Estimates from a network trained on simulations (not simulated directly):

When the Ag(001)/rock salt-type LiCl(110) interface is calculated with ML-r²SCAN+rVV10 with HSE06 band edges, the Schottky barrier Φn is 3.7 eV.